Estimates for ideal, clean interfaces

formula, functional, remark, result
monoclinic Ti8Se3(20-1) grown on fcc Cu(111), ML-predicted r2SCAN+rVV10, -, separation work 3.56 J m⁻²
hexagonal WC(10-10) grown on L12 HfIr3(100), ML-predicted r2SCAN+rVV10, -, separation work 6.6 J m⁻²
MAX-phase V2GaC(10-10) grown on hexagonal Zr3Al3C5(0001), ML-predicted r2SCAN+rVV10, -, separation work 1.69 J m⁻²
Mo2N(101)/V(110) interface, ML-predicted r2SCAN+rVV10, "this method has passed no lab check, and failed one on pairs that react", ideal work of separation (W_sep) 5.71 J m⁻²
P-421m BaS3(100) on F-43m SiC(100), ML-predicted r2SCAN+rVV10, -, separation work 3.19 J m⁻²
rhombohedral LiPb(10-11) grown on cubic Nb3Al2C(100), ML-predicted r2SCAN+rVV10, -, separation work 2.13 J m⁻²
Im-3m Ta(100) on P43212 Y2Ge2O7(001), ML-predicted r2SCAN+rVV10, this method failed a lab check: work of separation, separation work 2.96 J m⁻²
rhombohedral Sb(0001) grown on rhombohedral Ga2O3(01-12), ML-predicted r2SCAN+rVV10, this method failed a lab check: work of separation, separation work 0.51 J m⁻²
trigonal SrMg2As2(0001) grown on rhombohedral KTbS2(10-11), ML-predicted r2SCAN+rVV10, -, separation work 0.56 J m⁻²
PbFCl-type LaSF(001) grown on δ-UO3(100), ML-predicted r2SCAN+rVV10, -, separation work 0.76 J m⁻²
orthorhombic LaFeO3(110) grown on monoclinic Ta2O5(100), ML-predicted r2SCAN+rVV10, -, separation work 1.87 J m⁻²
hexagonal Zr5Al3C(0001) grown on tetragonal MoO2(100), ML-predicted r2SCAN+rVV10, -, separation work 2.85 J m⁻²
P63/mmc Mg(10-10) on Imma BaAg2(011), ML-predicted r2SCAN+rVV10, -, separation work 1.14 J m⁻²
P63/mmc Lu(0001) on F-43m SiC(111)B, ML-predicted r2SCAN+rVV10, this method failed a lab check: work of separation, separation work 4.36 J m⁻²
L12 HfIr3(100) grown on trigonal CaCd2Sb2(0001), ML-predicted r2SCAN+rVV10, this method failed a lab check: work of separation, separation work 2.79 J m⁻²
Fm-3m Pd(111) on P63/mmc MnTe(0001), ML-predicted r2SCAN+rVV10, this method failed a lab check: work of separation, separation work 2.03 J m⁻²
P-6m2 WN(10-10) on Pm-3m SrMg(100), ML-predicted r2SCAN+rVV10, -, separation work 2.22 J m⁻²
orthorhombic PdSe2(001) grown on orthorhombic SrZrO3(010), ML-predicted r2SCAN+rVV10, -, separation work 0.7 J m⁻²
α2-Ti3Al(10-10) grown on cubic CuI(100), ML-predicted r2SCAN+rVV10, this method failed a lab check: work of separation, separation work 1.71 J m⁻²
P6/mmm AlB2(0001) on P63/mmc WSe2(0001), ML-predicted r2SCAN+rVV10, this method failed a lab check: work of separation, separation work 0.33 J m⁻²
B2 YAg(100) grown on orthorhombic K2S3(110), ML-predicted r2SCAN+rVV10, this method failed a lab check: work of separation, separation work 3.58 J m⁻²
cubic Ag3PO4(110) grown on cubic ZnGa2O4(110), ML-predicted r2SCAN+rVV10, -, separation work 1.15 J m⁻²
C40 TaGe2(0001) grown on cubic C(111), ML-predicted r2SCAN+rVV10, this method failed a lab check: work of separation, separation work 5.02 J m⁻²
Pm-3m ZrRh3(110) on F-43m AlP(110), ML-predicted r2SCAN+rVV10, this method failed a lab check: work of separation, separation work 3.54 J m⁻²